Machine-learning estimates for known or invented materials (not simulated directly)

formula; symmetry; system; theory; remark; transition level above valence band (0/-1) [eV]
ordered GeSe0.25S0.75; P-1, #2; substitutional fluorine impurity at the selenium site; ML-r²SCAN+rVV10 with HSE06 band edges; further charges may be stable; 1.15
HgCdSeTe; R3m; Au on Hg's site; ML-DD-RSH-CAM; further charges may be stable; 0.25
ZnLaAsO; P4/nmm, #129; substitutional vanadium impurity at the zinc site; ML-HSE06; further charges may be stable; 1.10
HgCu2SiSe3S; Cm, #8; substitutional nitrogen impurity at the sulfur site; ML-DD-RSH-CAM; further charges may be stable; 0.65
lanthanum mononitride (LaN); Fm-3m, #225; nitrogen interstitial; ML-HSE06; further charges may be stable; 0.63
Rb3BAs2; C2/c, #15; substitutional beryllium impurity at the boron site; ML-r²SCAN+rVV10 with HSE06 band edges; further charges may be stable; 0.82
SnCsY3Se7; P63, #173; yttrium-on-tin antisite defect; ML-r²SCAN+rVV10 with HSE06 band edges; further charges may be stable; 0.48
ZnIn2SnP4; I-42m; Ge on P's site; ML-HSE06; further charges may be stable; 0.36
LaInO3; Pnma; Te on O's site; ML-HSE06; further charges may be stable; 4.02
CdPbOF2; Cmcm, #63; fluorine vacancy; ML-HSE06; further charges may be stable; 2.96
Ga2SrGe2O8; P21/c, #14; substitutional potassium impurity at the strontium site; ML-DD-RSH-CAM; further charges may be stable; 2.62
ScBiTe3; R3m, #160; substitutional lead impurity at the bismuth site; ML-HSE06; further charges may be stable; 0.00
Si; P63/mmc; Al on Si's site; ML-r²SCAN with HSE06 band edges; further charges may be stable; 0.03
AlB13C2; Imma, #74; boron vacancy; ML-HSE06; further charges may be stable; 0.84
iron thioaluminate (FeAl2S4); P2/c, #13; aluminum vacancy; ML-r²SCAN with HSE06 band edges; further charges may be stable; 0.87
SnZnAsP; I212121, #24; phosphorus vacancy; ML-r²SCAN with HSE06 band edges; further charges may be stable; 0.67